{"compound": "tetragonal ErAgPb", "space_group": "P4mm", "system": "(110) slab", "method": "ML-RPBE", "C adsorption energy (RPBE) [eV]": 2.9}
{"compound": "MnNi2", "space_group": "Cmcm", "system": "(131) surface", "method": "an ML model of the study of adsorption in HSE06 (starting from r2SCAN+rVV10's structures)", "HSE06 adsorption energy of H [eV]": -0.7}